Estimated by a model fitted to DFT

At the estimated HSE06 level, migration of the P interstitial in bulk 2H-tungsten diselenide [P63/mmc, #194] (charge state +1) shows a migration barrier of 1.08 eV.
At the ML-estimated HSE06 level, a W–Cu defect pair (W_Zr–Cu_Hf) in HZO [Pc, #7] (an ordered alloy) shows a binding energy for Cu_Hf^2- + W_Zr^2+ → (Cu_Hf–W_Zr)^0 (energy released on pairing) of 1.08 eV.
According to ML-predicted HSE06, a H–La defect pair (H_i–La_Sn) in romarchite (tin monoxide) has a binding energy for La_Sn^- + H_i^+ → (La_Sn–H_i)^0 (energy released on pairing) of 0.61 eV.
According to ML-estimated HSE06, a Zn–W defect pair (Zn_Sc–W_Sc) in C-type scandium oxide has a binding energy for W_Sc^- + Zn_Sc^- → (W_Sc–Zn_Sc)^2- (energy released on pairing) of 0.26 eV.